## molybdenum dioxide (100)–platinum(001) interface
ML-r²SCAN+rVV10 results
remark: this method failed a lab check
ideal work of separation (W<sub>sep</sub>): 1.90 J m⁻²

## Ba<sub>2</sub>Br<sub>6</sub>Ge (space group P2<sub>1</sub>/c)
ML-r²SCAN+U+rVV10 results
predicted band gap: 3.56 eV

## InLaLi<sub>2</sub>S<sub>4</sub> (space group I-4)
ML-DFT-r2SCAN results
high-frequency dielectric constant ε<sub>∞</sub> (r2SCAN): 5.23

## Sr6RhPd (space group #12)
ML-r²SCAN+rVV10 results
predicted band gap: 0.00 eV

## NdGa<sub>2</sub>(10-12) covered by TmIn<sub>3</sub>(100)
ML-r²SCAN+rVV10 results
remark: this method failed a lab check
separation work: 2.01 J m⁻²

## GaNi<sub>2</sub>Sb (space group Pmn2<sub>1</sub>), one antimony and one gallium atom with their lattice sites swapped, charge: 0
ML-r²SCAN+rVV10 results
antisite pair formation energy (nearby sites): 0.61 eV

## TiIr<sub>3</sub>(100) covered by tungsten disilicide (001)
ML-r²SCAN+rVV10 results
remark: this method failed a lab check
separation work: 5.82 J m⁻²

## a-SiO<sub>2</sub>/a-HfO<sub>2</sub> heterostructure with a ternary oxide interlayer of 50 cation% Ho and 50 cation% Sm at a cation sheet density of 3.6×10¹⁴ cm⁻²
ML-DFT-r2SCAN results
remark: a learned potential made the glass; this method failed a lab check; the HfO2 is largely crystalline
V<sub>t</sub> shift: -0.423 V